ML-r2SCANh gives rhombohedral Y2AgBi2O9 (R3m, #160) an estimated band-gap energy of 0.62 eV.
ML-r2SCAN+U predicts that monoclinic Li2Cu(SO4)2 (P2_1/c, #14) (T = 300 K) has a kL (no isotope scattering) of 2.88 W m-1 K-1.
ML-r2SCAN+rVV10 gives cubic CsAl(SeO4)2 (Pm-3m, #221) a modulus of rigidity of 44.1 GPa.
ML-r2SCAN+rVV10 with HSE06 band edges predicts that a native Pd interstitial in orthorhombic Rb2Pd3Se4 (Fddd, #70) (in the growth limit that most favours this defect) (remark: further charges may be stable) has a defect formation enthalpy with the Fermi energy at midgap of 0.81 eV.
ML-HSE06 gives monoclinic LaY5N6 (C2/m, #12) an estimated band-gap energy of 0.94 eV.
ML-HSE06 gives a (112)-oriented tetragonal Na2CdO2 surface (I4/mmm, #139) (from the bulk band edges) an ionisation energy of 4.68 eV.
ML-r2SCAN+rVV10 predicts that the tetragonal TiSb2 (101)/orthorhombic Ag2SeO4 (011) interface (remark: this method failed a lab check) has an interfacial work of separation of 1.75 J/m^2.
ML-r2SCAN+rVV10 with HSE06 band edges predicts that Co(0001) on SrO(001) (rock salt structure) has an n-type Schottky barrier of 2.28 eV.
ML-HSE06 predicts that the (100) surface of Zn3Te2Se (Imm2) (from the bulk band edges) has an ionisation energy of 5.71 eV.
ML-r2SCAN+rVV10 with HSE06 band edges gives the cubic MgAl2O4 (111)/rhombohedral ScCl3 (0001) interface a band offset VBM(MgAl2O4) − VBM(ScCl3) of 2.87 eV.
ML-r2SCAN gives a (11-23)-oriented rhombohedral Rh7Al surface (R-3m, #166) a workfunction of 5.03 eV.
ML-r2SCAN+rVV10 with HSE06 band edges predicts that a Mo-for-vanadium substitution in alphaII-VO(PO4) (remark: further charges may be stable) has a donor level (1+/0) above Ev of 2.09 eV.